At the ML-r2SCAN+rVV10 shifted to the HSE06 gap level, C₁₇H₂₁BrO (space group P2₁) shows an ideal solar conversion efficiency of a 0.5 micron thick PV cell without phonon-assisted absorption of 0.0 %.